Estimates for ideal, clean interfaces

crystal; functional; remark; work of separation [J/m²]
tetragonal Sn(101)/cubic Li₂O(111) interface; ML-predicted r²SCAN+rVV10; this method failed a lab check: work of separation; 0.36
cubic Cr(111)/cubic C(111) interface; ML-predicted r²SCAN+rVV10; this method failed a lab check: work of separation; 4.99
cubic V(100)/orthorhombic Ta₅B₆(111) interface; ML-predicted r²SCAN+rVV10; -; 4.73
Ag(111)/HfSi(210) (FeB structure) interface; ML-predicted r²SCAN+rVV10; this method has passed no lab check, and failed one on pairs that react; 2.2
tetragonal In(110)/hexagonal BaNiO₃(101̄0) interface; ML-predicted r²SCAN+rVV10; this method failed a lab check: work of separation; 0.85
I4/mcm Mo5Si3(110) on I4/mcm Nb5Si3(110); ML-predicted r²SCAN+rVV10; -; 5.64
orthorhombic PtGe(101)/hexagonal Ti(101̄1) interface; ML-predicted r²SCAN+rVV10; -; 4.17
cubic TmIn₃(100)/cubic V(100) interface; ML-predicted r²SCAN+rVV10; -; 3.18
hexagonal YSi₂(112̄0)/hexagonal MnSb(101̄0) interface; ML-predicted r²SCAN+rVV10; -; 1.18
cubic LiGa(111)/tetragonal NbPd₃(112) interface; ML-predicted r²SCAN+rVV10; -; 1.98
cubic Ir₂P(110)/rhombohedral CuAlO₂(011̄2) interface; ML-predicted r²SCAN+rVV10; this method failed a lab check: work of separation; 1.15
tetragonal V₈N(100)/tetragonal PbClF(001) interface; ML-predicted r²SCAN+rVV10; this method failed a lab check: work of separation; 1.62